Estimates, from a fitted model

For each compound: ML-estimated atomic volume [Å³]; ML-estimated linear thermal expansion coefficient [ppm/K]; ML-estimated compression modulus [GPa]
Ca3Yb2TeO5: 16.6, 11.5, 94
RbCr4YO14: 16.3, 18.0, 29.2
KSrTa2O6F: 14.7, 11.9, 84
Nd2P3Ru7: 15.7, 10.0, 177
NSnTa2: 15.1, 8.6, 204
RbAuCl1.52Br2.48O12: 16.5, 37.1, 18.1
LuEu3O6: 15.2, 8.1, 137
Ba2Na2S3O12: 14.0, 21.7, 46.3
ZnSi2Al2H2O7: 12.0, 5.5, 83
NiLi2Cu(VO4)2: 10.3, 12.1, 98
BaNi3O4: 13.3, 11.7, 91
CeMn2 (Fd-3m): 18.1, 12.9, 70
LiPr7Ge12Rh4: 21, 12.7, 93
Al2NiAu: 14.6, 13.2, 142
SrBr0.05F1.95: 16.4, 20.9, 70
K0.1Ag2.9VO4: 14.5, 14.4, 71
Cs3Bi2N3O9F6: 17.5, 28.2, 23.1
VTeO5: 13.2, 11.0, 46.6
Mg3B2Te10H8S2: 24, 19.4, 15.2
Hf0.04Zr0.96C0.94: 13.3, 7.0, 223
SbTe3Se2NOF6: 20, 24.9, 21.8
Nb0.9Ru0.1FeGe: 14.3, 10.2, 189
RbAg2TaTe4: 34, 22.9, 14.3
InAgSeO: 18.0, 15.7, 69
AgGe4Mo2: 16.4, 10.5, 142
Eu(HO)2: 11.7, 14.5, 42.2
C14Li1.6H14.4NiO2P2Se4: 13.1, 23.9, 12.5
LuH7C4SeBr2O2: 14.1, 24.8, 13.6
Sr3ScFe6P7: 17.1, 12.8, 85
S11As8: 24, 30.4, 12.4
Sr3Al3Sb5 (R-3c): 31, 12.9, 40.9
PbVF7 (P-1): 13.4, 19.7, 38.0